Task: estimate the ML-r2SCAN result for O4PoRa2 (space group #139) (temperature: 300).
Answer: average LTC at 300 K excluding isotope scattering, from r2SCAN Boltzmann transport calculations 1.97 W/mK

Q: What does ML-r2SCAN give for LiNdO8Se2 (space group #2)?
A: The average LTC at 300 K excluding isotope scattering, from r2SCAN Boltzmann transport calculations is 1.69 W/mK.